Output of a DFT surrogate for real and hypothetical materials (not first-principles results):

According to ML-r2SCAN+rVV10 with HSE06 band edges, NbC (100) on a LiNbO₃ (112̄0) substrate (remark: this method failed a lab check) has an n-type SBH of 0.80 eV.
According to ML-r2SCAN+rVV10 with HSE06 band edges, CuAl (112̄) on a cubic CdS (111)A substrate, lattice match 2 (remark: this method failed a lab check) has an n-type SBH of 0.29 eV.
According to ML-r2SCAN+rVV10 with HSE06 band edges, LaCd (110) on a BaGeF₆ (112̄0) substrate (remark: this method failed a lab check) has an n-type SBH of 0.96 eV.
According to ML-r2SCAN+rVV10 with HSE06 band edges, Ga (111) on a LiCoO₂ (101̄4) substrate (remark: this method failed a lab check) has an n-type SBH of 1.60 eV.
At the ML-r2SCAN+rVV10 with HSE06 band edges level, Ag (110) on a PrScO₃ (100) substrate, lattice match 2 (remark: this method failed a lab check; 4f levels left out) shows an n-type SBH of 2.70 eV.
According to ML-r2SCAN+rVV10 with HSE06 band edges, Im-3m Li(110) on Fm-3m CdF2(110), fit 2 (remark: this method failed a lab check) has an n-type SBH of -0.08 eV.
At the ML-r2SCAN+rVV10 with HSE06 band edges level, body-centered cubic W (110) on a CaCN₂ (011̄2) substrate (remark: this method failed a lab check) shows an n-type SBH of 1.95 eV.
According to ML-r2SCAN+rVV10 with HSE06 band edges, Li (110) on a Bi₂O₂Te (101) substrate, lattice match 3 (remark: this method failed a lab check) has an n-type SBH of -0.75 eV.
At the ML-r2SCAN+rVV10 with HSE06 band edges level, RuO₂ (101) on a Rb₂P₃ (011) substrate (remark: this method failed a lab check) shows an n-type SBH of 1.06 eV.
According to ML-r2SCAN+rVV10 with HSE06 band edges, P63/mmc Nb2AlC(0001) on R-3 Zn2SiO4(11-20) (remark: this method failed a lab check) has an n-type SBH of 1.19 eV.
According to ML-r2SCAN+rVV10 with HSE06 band edges, VP (101̄0) on a rhombohedral InSe (0001) substrate (remark: this method failed a lab check) has an n-type SBH of 0.18 eV.
At the ML-r2SCAN+rVV10 with HSE06 band edges level, YSi (010) on a RuSi (110) substrate (remark: this method failed a lab check) shows an n-type SBH of 0.55 eV.